{"compound": "V3Ga4FeO15 (0001) surface", "space_group": "R3", "method": "ML-r2SCAN+U", "ionisation energy [eV]": 7.90}
{"compound": "MgCdS2 (110) surface", "space_group": "I-42d", "method": "ML-r²SCAN", "ionisation energy [eV]": 6.59}